# Properties predicted by machine learning for materials that may not exist

Compound & Symmetry & Method & Result \\
\hline
KCaSb & P4/nmm & ML-r²SCAN and r²SCAN+rVV10 & electronic permittivity 5.5 \\
BiSF & P3m1 & ML-HSE & electronic permittivity 7.0 \\
Mg$_3$WO$_6$ & P2$_1$/c & ML-HSE & electronic permittivity 3.9 \\
AgZn$_2$InSe$_4$ & I$\bar{4}$ & ML-r²SCAN & electronic permittivity by r2SCAN 7.4 \\
AuNb3N6 & Iba2 & ML-r²SCAN & electronic permittivity by r2SCAN 14 \\
Sn$_2$P$_2$O$_7$ (stannous pyrophosphate) & P2$_1$/c & ML-HSE & electronic permittivity 3.2 \\
Bi7VSb24Se48 & Cm & ML-r²SCAN & electronic permittivity by r2SCAN 14 \\
KSmS2 & R-3m & ML-r²SCAN and r²SCAN+rVV10 & electronic permittivity 4.6 \\
CuHBS3O12 & P-1 & ML-r²SCAN & electronic permittivity by r2SCAN 2.7 \\
InGeF5 & Immm & ML-r²SCAN & electronic permittivity 2.5 \\
NaAgF3 & P21/c & ML-r²SCAN+U and HSE06 & electronic permittivity 2.8 \\
Na3Sc2(BO3)3 & R-3c & ML-HSE & electronic permittivity 2.8 \\
CrIrSbO$_6$ & P4$_2$nm & ML-r²SCAN+U and HSE06 & electronic permittivity 6.1 \\
La$_2$In$_4$GeBi$_2$S$_{14}$ & P3 & ML-r²SCAN and r²SCAN+rVV10 & electronic permittivity 7.5 \\
RhCdO2F & P4/nbm & ML-r²SCAN & electronic permittivity 6.3 \\
Na$_2$BiPaO$_6$ & R3 & ML-HSE & electronic permittivity 4.1 \\
AgAuS$_4$ & P2/c & ML-r²SCAN & electronic permittivity 13 \\
ZnSiP$_2$ (zinc silicon phosphide) & I$\bar{4}$2d & ML-HSE & electronic permittivity 9 \\
Ca$_5$Y$_2$O$_8$ & Immm & ML-r²SCAN and HSE06 & electronic permittivity 3.4 \\
Na$_2$TiVPO$_8$ & P$\bar{3}$ & ML-r²SCAN & electronic permittivity 3.5 \\
CaCo(SbO$_4$)$_2$ & C2/m & ML-r²SCAN+U and HSE06 & electronic permittivity 4.6 \\
BaZnOS (barium zinc oxysulfide) & Cmcm & ML-r²SCAN & electronic permittivity 4.8 \\
ClSBr & Pnma & ML-HSE & electronic permittivity 4.3 \\
Ag$_5$(AsO$_4$)Se & P4/nmm & ML-r²SCAN & electronic permittivity 6.6 \\
Mg$_7$In$_{14}$Ge$_2$TeS$_{29}$ & Fd$\bar{3}$m & ML-r²SCANh & electronic permittivity 6.2 \\
NaNiAlF6 & P42nm & ML-HSE & electronic permittivity 2.0 \\
KCaCrF6 & I-42d & ML-r²SCAN+U and HSE06 & electronic permittivity 2.1 \\
K2Te2O5 & C2/c & ML-r²SCAN & electronic permittivity by r2SCAN 3.3 \\
NaIn(AsO$_4$)F & P2 & ML-r²SCANh & electronic permittivity 2.8 \\
Bi2Y8O15 & P-1 & ML-HSE & electronic permittivity 4.0 \\
Sc$_2$Si$_4$O$_{11}$ & P$\bar{1}$ & ML-r²SCAN & electronic permittivity 3.0 \\
ScNaO$_2$ & R$\bar{3}$m & ML-HSE & electronic permittivity 3.4 \\